Estimates for ideal, clean interfaces

P63/mmc Tm(0001) on Fm-3m NaCl(100) | ML-r²SCAN+rVV10 (remark: this method failed a lab check: work of separation) | work of separation W_sep 0.5 J/m²